Cr₅Ge₃C (space group P6₃/mcm) | ML-DFT (r2SCAN) | highest plasma frequency: 2.44 eV